Output of a DFT surrogate for known or invented materials:

Formula; Symmetry; Case; Theory; Remark; Result
Br4 Rb2 Zn1; P21; -; ML-r2SCAN+rVV10; -; hole eff. mass 2.68 m0
Tl2Pt3S4; Fmmm; -; ML-r²SCAN; -; shear modulus 11.2 GPa
a-ZrO2 covered by ZnNb; -; -; ML-r²SCAN; "a learned potential made the glass; this method failed a lab check"; EWF 3.92 eV
Zn(0001)/ScPO4(100) (zircon structure); -; -; ML-r2SCAN+rVV10 with HSE06 band edges; -; n-type Schottky barrier height 1.70 eV
(100)-oriented Ba2 N4 Nb1 Rb3 surface; C2/c; -; ML-r2SCAN+rVV10; -; specific surface energy 0.42 J/m^2
PrCd(100)/BeSe(110); -; -; ML-r2SCAN+rVV10 with HSE06 band edges; "this method failed a lab check; 4f levels left out"; n-type Schottky barrier height 0.95 eV
(111)-oriented Ga7 La5 Pb6 Zn1 surface; Fd-3m; -; ML-r²SCAN; -; E_vac − E_F 3.68 eV
NbFeO4; P21; -; ML-r²SCAN; -; optical dielectric constant 6.80
CdSbS2Cl; Pnma; Zn on Cd's site, in the growth that favours it most; ML-r2SCAN with HSE06 band edges; further charges may be stable; defect formation energy E^f for a mid-gap Fermi level 0.39 eV
(01-18)-oriented Cu1 Hf6 N5 Ta1 surface; R-3m; -; ML-r²SCAN; -; E_vac − E_F 3.06 eV
Zr3Fe6Ni3Ge10; P-4m2; -; ML-r²SCAN; -; electrical resistivity at 300 K 100 μΩ cm
(110)-oriented Mg3 O6 Sc2 surface; I4/mmm; from the bulk band edges; ML-r²SCAN; -; VBM depth below vacuum 5.35 eV